Estimated by a model fitted to DFT

* Ga2O3 (space group C2/m), W on interstitial sites in the +2 charge state, β-phase: ML-predicted HSE06 migration barrier 1.25 eV
* cubic diamond (C), Si_C-Be_i pair: estimated HSE06 fixed-charge binding energy for Si_C(0) + Be_i(0) → Si_C–Be_i(0) 0.08 eV
* bixbyite In2O3, V_In defect directly beside an extra Co atom between lattice sites: ML-HSE06 (remark: shallow levels aren't counted) ε(0/-1) − E_V 1.74 eV
* hafnon (HfSiO4), Br on O's site next to Zn on Hf's site: ML-HSE06 binding energy (positive if they attract) (Br_O(+1) + Zn_Hf(-1) → Br_O–Zn_Hf(0)) 1.96 eV
* 2H-MoS2 (space group P63/mmc), one Ga atom in place of a host S atom in the first coordination shell of Na on the Mo sublattice: ML-predicted HSE06 Fermi-level-dependent binding energy at the conduction band's bottom -0.06 eV
* wurtzite GaN (space group P63mc), O substituting for N next to interstitial Be: estimated HSE06 binding energy in the neutral charge state 0.04 eV
* rock-salt MgO, Hf at a Mg site next to Mg substituting for O: ML-HSE06 binding energy (positive if they attract) (Fermi level at the conduction band's bottom) 1.97 eV
* monoclinic HfO2 (space group P21/c), one Ti atom in place of a host Hf atom directly beside an interstitial Cr atom: surrogate HSE06 (remark: shallow levels aren't counted) energy of the +2/+1 transition above the valence band top 2.84 eV